Crystal & Symmetry & Case & Method & Remark & Result \\
\hline
TaCo3Pd21S10 & Fmmm & (110) surface & an ML model of the study of adsorption in HSE06+D4 (starting from r2SCAN's structures) & - & H adsorption energy (HSE06+D4) -0.7 eV \\
TiAl (101)/anti-anatase-structured Mo2N (100) & - & - & ML-r2SCAN+rVV10 & this method failed a lab check & W_sep 3.8 J/m2 \\
La28Te15Ir10Au3 & #166 & (01-12) surface & ML-r2SCAN+rVV10 & - & specific surface energy 0.9 J/m2 \\
EuAlNpO6 & #163 & - & ML-HSE & - & predicted Eg 2.4 eV \\
indium monoselenide & #87 & In_{i} & ML-r2SCAN+rVV10 with HSE06 band edges & further charges may be stable & (+/0) thermodynamic transition level above the valence band edge 1.5 eV \\
C11H8HgI3N3O & #12 & (10-2) surface & ML-r²SCAN & - & specific surface energy 0.1 J/m2 \\
InP channel with an amorphous Ta0.6Al0.4O2.1 dielectric & - & - & ML-r2SCAN with hybrid band edges & a learned potential made the glass; this method failed a lab check & conduction-band edge of Ta0.6Al0.4O2.1 above that of InP 2.3 eV \\
film of γ′-Cu3Al (100) on orthorhombic SrBi2Ta2O9 (110) & - & - & ML-r2SCAN+rVV10 with HSE06 band edges & this method failed a lab check & n-type Schottky barrier height 0.3 eV \\
Ta2Co6B & #225 & (111) surface & ML-r²SCAN & - & vacuum work function 5.0 eV \\
TiRuF6 & #148 & (0001) surface & an ML model of the study of adsorption in HSE06+D4 (starting from r2SCAN's structures) & - & HSE06-D4 adsorption energy of CO -2.3 eV \\
Ni3Sb deposited on InAlP2 (001) & - & - & ML-r2SCAN with HSE06 band edges & this method failed a lab check & n-type Schottky barrier height 1.1 eV \\
YScFe7Sn4Pt2 & #5 & (100) surface & ML-GGA-PBEsol & - & specific surface energy 1.5 J/m2 \\
amorphous Si76C19N5 at 2.583 g/cm³ & - & - & ML-r²SCAN & a learned potential made the glass & low-frequency dielectric constant 18 \\
Cs3K(SeO4)Te & #26 & - & ML-HSE & - & predicted Eg 3.3 eV \\
a-Si–Nb–O–N (26.1 at.% Si, 7.4 at.% Nb, 58.6 at.% O and 8 at.% N) & - & - & ML-r²SCAN & a learned potential made the glass & ΔE_form -2.6 eV/atom \\
cubic LiBr (100)/cubic C (100) & - & - & ML-r2SCAN+rVV10 with HSE06 band edges & - & valence-band edge of LiBr above that of C -0.7 eV \\
film of hexagonal Hf (10-10) on tetragonal Sr2TiO4 (001) & - & - & ML-r2SCAN+rVV10 with HSE06 band edges & this method failed a lab check & n-type Schottky barrier height -0.1 eV \\
BiO2 & Pbcn & - & ML-r2SCAN, quasi-harmonic to first order & - & r²SCAN orientation-averaged coefficient of linear thermal expansion at room temperature 6 10⁻⁶/K \\
Ni(111) on SrF2(110) (fluorite structure) & - & - & ML-r2SCAN+rVV10 with HSE06 band edges & - & n-type Schottky barrier height 4.0 eV \\
bilayer Ag2MgS2O6(H2O)2 & - & - & ML-r2SCAN+rVV10 & this method failed a lab check & work of separation W_sep 0.47 J/m2 \\
K2CdH4 & #88 & at 300 K & ML-r²SCAN & - & lattice thermal conductivity without isotope scattering 1.6 W m⁻¹ K⁻¹ \\
a-Zr–Zn–Sn–Al–O (13.5 at.% Zr, 8.6 at.% Zn, 8.2 at.% Sn, 7.1 at.% Al and 62.6 at.% O) & - & - & ML-r2SCAN+rVV10 & a learned potential made the glass & Young's modulus of elasticity 128 GPa \\
Hf2Pt2Al & #127 & - & ML-r²SCAN & - & ωp 4.4 eV \\
LiAgPtO3 & C2/m & - & ML-HSE & - & ε(0) 12 \\
niobium ditelluride & #164 & Nb vacancy (V_{Nb}) diffusion, ion charge: 3, path: the easiest & ML-HSE06 on a learned potential's paths & - & migration barrier 1.6 eV \\
PbAs25MnThSe18S3 & #1 & (001) surface & ML-r2SCAN+rVV10 & - & specific surface energy 0.2 J/m2 \\
1L-SnS2 contacted by Cu (111) & - & - & ML-r2SCAN+rVV10 & - & work of adhesion W_adh for rigid separation 2.0 J/m2 \\
GeNO(AsO4) & #33 & (100) surface & ML-r²SCAN & - & ionisation energy 7.6 eV \\
Mg2Zr3O8 & #186 & - & ML-G0W0 with spin-orbit coupling & - & predicted Eg 6.3 eV \\
BiRuS & #7 & Bi_{Ru} & ML-r2SCAN with HSE06 band edges & further charges may be stable & (0/-) thermodynamic transition level above the valence band edge 0.6 eV \\
antimony & #166 & La at infinite dilution & ML-r2SCAN+rVV10 & - & heat of solution ΔH_sol from the pure element -1.3 eV \\
La2Y3Ru2 & #15 & (100) surface & ML-r²SCAN & - & specific surface energy 0.9 J/m2 \\